Surrogate-model predictions

Q: What does surrogate r2SCAN+rVV10 give for Te2O5(001) with a CaGa4O7(100) overlayer?
A: The work of separation W_sep is 1.11 J/m2.